Estimated by a model fitted to DFT

Formula & Symmetry & Case & Method & Result \\
\hline
Al2O3 & R-3c & As migration by the vacancy mechanism, corundum, on O's site, paired with a vacancy of O, charge -1 & surrogate r2SCAN & diffusion barrier 4.71 eV \\
monoclinic HfO2 & - & Hf interstitial as a nearest neighbour of a single Be atom replacing Hf & surrogate HSE06 & defect-pair binding energy for Be_Hf(-2) + Hf_i(+3) → Be_Hf–Hf_i(+1) 3.37 eV \\
wurtzite AlN & P63mc & Ni_Al substitution paired with a H_i interstitial & estimated HSE06 & pair binding energy (Ni_Al(-2) + H_i(-1) → Ni_Al–H_i(-3)) -0.59 eV \\
monoclinic ZrO2 & P21/c & nearest-neighbor pair of an iron atom at an interstitial site and interstitial iron & ML-estimated HSE06 & association energy for Fe_i(+2) + Fe_i(+2) → Fe_i–Fe_i(+4) -0.23 eV \\